Estimated by a model fitted to DFT

crystal, symmetry, case, theory, result
4H-SiC, -, Ag at the C position complexed with a H interstitial, estimated HSE06, binding energy (positive if they attract) (Ag_C(+1) + H_i(+1) → Ag_C–H_i(+2)) 0.88 eV
wurtzite ZnO, -, Cu at the Zn position complexed with Ti at the Zn position, ML-predicted HSE06, binding energy (positive if they attract) (Cu_Zn(0) + Ti_Zn(+2) → Cu_Zn–Ti_Zn(+2)) 0.16 eV
B3 AlAs, -, Br at the As position complexed with a H interstitial, ML-HSE06, binding energy (positive if they attract) (between neutral defects) 1.96 eV
cubic Sc2O3, Ia-3, O on Sc's site next to a vacancy of Sc, ML-HSE06, binding energy (positive if they attract) (Fermi level at mid-gap) 1.44 eV
alpha-Al2O3, -, Si at the Al position complexed with a Ni interstitial, ML-predicted HSE06, binding energy (positive if they attract) (Si_Al(+1) + Ni_i(+1) → Si_Al–Ni_i(+2)) -0.3 eV
monoclinic HfO2, -, Mo at the Hf position complexed with S at the O position, ML-HSE06, binding energy (positive if they attract) (Mo_Hf(-3) + S_O(0) → Mo_Hf–S_O(-3)) 1.28 eV
HfZrO4, Pc, "As on Hf's site next to Sr on Zr's site, an ordered alloy", estimated HSE06, binding energy (positive if they attract) (Fermi level at the host's own trapped hole's level) 0.4 eV
2H-WSe2, -, Sb at the W position complexed with a W vacancy, estimated HSE06, binding energy (positive if they attract) (Fermi level at the conduction band's bottom) -0.41 eV
diamond (C), -, F interstitial complexed with a Ni interstitial, surrogate HSE06, binding energy (positive if they attract) (between neutral defects) 3.98 eV
zinc-blende Si0.5Ge0.5, -, "Cd at the Si position complexed with P at the Ge position, chemically ordered alloy", ML-predicted HSE06, binding energy (positive if they attract) (Fermi level at mid-gap) 1.26 eV
diamond cubic Si, Fd-3m, substitutional Pd dopant complexed with a substitutional Se dopant, surrogate HSE06, binding energy (positive if they attract) (Fermi level at the valence band's top) 0.65 eV
beta-Ga2O3, C2/m, C at the O position complexed with Sr at the Ga position, estimated HSE06, binding energy (positive if they attract) (C_O(+1) + Sr_Ga(-1) → C_O–Sr_Ga(0)) 0.98 eV
wurtzite GaN, P6_3mc, C at the N position complexed with F at the N position, ML-predicted HSE06, binding energy (positive if they attract) (C_N(-1) + F_N(0) → C_N–F_N(-1)) 0.42 eV
bixbyite In2O3, Ia-3, Al at the In position complexed with Sc at the In position, surrogate HSE06, binding energy (positive if they attract) (Al_In(0) + Sc_In(0) → Al_In–Sc_In(0)) -0.02 eV
zinc-blende InP, F-43m, Si at the In position complexed with a N interstitial, ML-estimated HSE06, binding energy (positive if they attract) (Fermi level at the valence band's top) 0.09 eV
sphalerite-type CdTe, -, I at the Te position complexed with Se at the Te position, surrogate HSE06, binding energy (positive if they attract) (I_Te(+1) + Se_Te(0) → I_Te–Se_Te(+1)) 0.06 eV
HfSiO4, I41/amd, Cd on Si's site next to Mn on Hf's site, surrogate HSE06, binding energy (positive if they attract) (Cd_Si(0) + Mn_Hf(0) → Cd_Si–Mn_Hf(0)) 1.19 eV
α-quartz SiO2, -, Sb at the Si position complexed with Zr at the Si position, estimated HSE06, binding energy (positive if they attract) (between neutral defects) 0.18 eV
sinoite (Si2N2O), -, Mg at the Si position complexed with a N vacancy, surrogate HSE06, binding energy (positive if they attract) (Mg_Si(0) + v_N(+1) → Mg_Si–v_N(+1)) 3.04 eV
α-SnO, -, O on the Sn site complexed with a Co interstitial, ML-estimated HSE06, binding energy (positive if they attract) (Fermi level at the valence band's top) 0.87 eV
rutile TiO2, P4_2/mnm, Al at the Ti position complexed with S at the O position, ML-predicted HSE06, binding energy (positive if they attract) (Al_Ti(-1) + S_O(+2) → Al_Ti–S_O(+1)) 0.52 eV
β-Si3N4, P63/m, Ca on Si's site next to interstitial O, estimated HSE06, binding energy (positive if they attract) (Fermi level at the conduction band's bottom) -1.07 eV
zinc-blende BN, -, C at the B position complexed with a Cr interstitial, ML-predicted HSE06, binding energy (positive if they attract) (C_B(+1) + Cr_i(+2) → C_B–Cr_i(+3)) -1.26 eV
cubic Y2O3, Ia-3, Zn at the Y position complexed with a Be interstitial, ML-estimated HSE06, binding energy (positive if they attract) (Zn_Y(-1) + Be_i(+2) → Zn_Y–Be_i(+1)) 1.5 eV
rutile SnO2, P42/mnm, In on Sn's site next to Si on Sn's site, ML-HSE06, binding energy (positive if they attract) (In_Sn(0) + Si_Sn(+1) → In_Sn–Si_Sn(+1)) 0.64 eV
wurtzite BeO, -, Li at the Be position complexed with Si at the O position, surrogate HSE06, binding energy (positive if they attract) (Li_Be(-1) + Si_O(+2) → Li_Be–Si_O(+1)) 2.45 eV
zinc-blende GaSb, F-43m, C on Sb's site next to Sb on Ga's site, ML-HSE06, binding energy (positive if they attract) (between neutral defects) 1.08 eV
2H-AlN, -, Ga at the Al position complexed with W at the Al position, ML-estimated HSE06, binding energy (positive if they attract) (Ga_Al(0) + W_Al(+2) → Ga_Al–W_Al(+2)) -0.05 eV
hexagonal La2O3, P-3m1, C at the La position complexed with Se at the O position, ML-estimated HSE06, binding energy (positive if they attract) (C_La(+1) + Se_O(+6) → C_La–Se_O(+7)) 1.97 eV
MgO, Fm-3m, Cl on O's site next to S on O's site, ML-estimated HSE06, binding energy (positive if they attract) (Cl_O(+1) + S_O(0) → Cl_O–S_O(+1)) 0.12 eV
m-ZrO2, -, La at the Zr position complexed with a Cr interstitial, surrogate HSE06, binding energy (positive if they attract) (Fermi level at the host's own trapped hole's level) 0.21 eV
CuAu-I ordered In0.5Ga0.5As, P-4m2, "Al at the In position complexed with S at the As position, chemically ordered alloy", ML-HSE06, binding energy (positive if they attract) (Al_In(0) + S_As(+1) → Al_In–S_As(+1)) -0.09 eV